# Predictions of a model fitted to DFT for real and hypothetical materials

compound, space group, system, functional, remark, result
"interface of In0.3125Ga0.6875As0.0625Sb0.9375 with InGaP (In fraction 0.8125), coherently strained to (001)-oriented GaSb", -, -, ML-HSE06 + spin-orbit coupling, this method failed a lab check, hole barrier from the first layer into the second 0.80 eV
Y6WO12, R-3, "Y_W–W_Y double antisite, charge: 0", ML-r²SCAN, -, energy to exchange two nearby atoms 1.73 eV
Cs3BaBiZrGe3, P2_1, -, ML-r²SCAN, -, mean lattice thermal conductivity with one isotope of each element at 300 K by the Boltzmann equation in r2SCAN 0.297 W/(m K)
MgGaRuPt6Rh7, C2, -, ML-r²SCAN, -, plasma frequency 3.59 eV
Be3VN3, P-6m2, -, ML-r²SCAN, -, electron effective mass 1.00 m_e
ScTa5C4, C2/m, (111) surface, ML-r²SCAN, -, surface energy 2.56 J/m2
KLiBaH4, Cmcm, -, ML-r²SCAN and HSE06, -, static dielectric constant 10.1
FeCo3Pt2, P2/c, (110) surface, ML-r²SCAN, -, work function 4.77 eV
bilayer of GeS5, -, -, ML-r²SCAN+rVV10, this method failed a lab check, work of separation 0.246 J/m²
Zr4Be3Sb8, P-4m2, (114) surface, ML-RPBE, -, adsorption energy of H by RPBE -0.24 eV
Ni2MnZn6, P-3m1, -, ML-r²SCAN, -, plasma frequency 5.13 eV
La2Si2O7(011)/Bi2MgO6(110), -, -, ML-r²SCAN+rVV10 with HSE06 band edges, -, valence offset (film less substrate) 0.39 eV
MgHg8Ca7O16, C2/m, (120) surface, ML-r²SCAN, -, ionization potential 5.24 eV
Ti12Cu3Ag9Se4, C2, "Cu vacancy (V_Cu) diffusion, path: the easiest", ML-r²SCAN on a learned potential's paths, -, migration barrier 1.42 eV
"interface of LaScO3 with LaAl0.25Sc0.75O3, coherently strained to (001)-oriented SrTiO3", -, -, an ML model of a dielectric-dependent hybrid + spin-orbit coupling, this method failed a lab check, electron barrier from the first layer into the second 0.05 eV
ZrZnGeOx glass (Zr:Zn:Ge = 51:36:13), -, -, ML-r²SCAN+rVV10, a learned potential made the glass, Young's modulus 115 GPa
BaGe2O5, Cmcm, Ba on the Ge site, ML-r²SCAN with HSE06 band edges, further charges may be stable, transition level above valence band (0/-1) 1.54 eV
HfPMn4, P6_3mc, -, ML-r²SCAN, -, shear modulus 90 GPa
LaIrSi, P2_13, -, ML-r²SCAN, -, resistivity at 300 K 64 μΩ cm
Pd8AuGa2, C2/m, (010) surface, an ML model of the study of adsorption in HSE06+D4 (starting from r²SCAN+rVV10's structures), -, adsorption energy of CO by HSE06+D4 -1.93 eV
As2TeSe2, R-3m, -, ML-r²SCAN+D4, -, bulk modulus 34.9 GPa
Sr6Al2Te3As8, P312, -, ML-r²SCAN, -, mean lattice thermal conductivity with one isotope of each element at 300 K by the Boltzmann equation in r2SCAN 1.55 W/(m K)
TiNiGe, Pnma, "Ni_Ti–Ti_Ni double antisite, charge: 0", ML-r²SCAN, -, energy to exchange two nearby atoms 2.39 eV
Cr(110) bonded to monazite-type LaPO4(010), -, -, ML-r²SCAN+rVV10, this method failed a lab check, work of separation 0.94 J/m²